Output of a DFT surrogate for real and hypothetical materials (not simulated directly)

When the BiK7O12 (100) surface in #204 is calculated with ML-RPBE, the ΔE_Cl (RPBE) is -0.68 eV.